SiC in F-43m, P on C's site | ML-HSE (remark: further charges may be stable) | transition level ε(0/+) measured from the VBM: 2.22 eV
Al5AuS8 in F-43m, S-on-Al antisite defect | ML-HSE (remark: further charges may be stable) | transition level ε(0/+) measured from the VBM: 0.49 eV
SnTe3O8 in Ia-3, F on Te's site | ML-DD-RSH-CAM (remark: further charges may be stable) | transition level ε(0/+) measured from the VBM: 2.42 eV
ZnAl2GeN4 in I-42m, Pt on Al's site | ML-r²SCAN with HSE06 band edges (remark: further charges may be stable) | transition level ε(0/+) measured from the VBM: 1.98 eV
AlScAg2O4 in P2/m, Al self-interstitial | ML-r²SCAN with HSE06 band edges (remark: further charges may be stable) | transition level ε(0/+) measured from the VBM: 2.54 eV
Y2ZnGeN4 in I-42m, Ge-on-Y antisite defect | ML-DD-RSH-CAM (remark: further charges may be stable) | transition level ε(0/+) measured from the VBM: 2.69 eV
Hf2AgTeO8 in Cmmm, Mn on the Hf site | ML-HSE (remark: further charges may be stable) | transition level ε(0/+) measured from the VBM: 0.02 eV
GaZnAlSiN4 in I-42m, Rh on the Zn site | ML-r²SCAN with HSE06 band edges (remark: further charges may be stable) | transition level ε(0/+) measured from the VBM: 2.01 eV